According to ML-HSE, hexagonal CsSbO3 (P6322, no. 182) has an estimated band gap of 4.32 eV.
According to ML-HSE, CaCuAl (P-6m2) has an estimated band gap of 0.00 eV.
At the ML-HSE level, monoclinic ordered KBa0.5Ca0.5H3 (P21/c, no. 14) shows an estimated band gap of 4.03 eV.
According to ML-HSE, Ca3La2O5S (Fmmm) has an estimated band gap of 3.95 eV.
At the ML-HSE06+D3 level, monoclinic SbAsTeAg2 (P21/c, no. 14) shows an estimated band gap of 0.61 eV.
According to ML-HSE, orthorhombic BiFeCrNbTiO9 (Cmm2, no. 35) has an estimated band gap of 2.69 eV.
According to ML-HSE, tetragonal RaGdCuO5B (P4bm, no. 100) has an estimated band gap of 2.75 eV.
According to ML-HSE, monoclinic ordered BeBr1.5Cl0.5 (Cm, no. 8) has an estimated band gap of 6.70 eV.
At the ML-HSE level, monoclinic ZrSn3O8 (C2/c, no. 15) shows an estimated band gap of 3.83 eV.
At the ML-HSE level, tetragonal PtNi12CoMn2 (P4/mmm, no. 123) shows an estimated band gap of 0.00 eV.
At the ML-HSE level, triclinic Nb8SnSr3O24 (P-1, no. 2) shows an estimated band gap of 2.93 eV.
According to ML-HSE, orthorhombic IrCoMgS4 (Imma, no. 74) has an estimated band gap of 1.79 eV.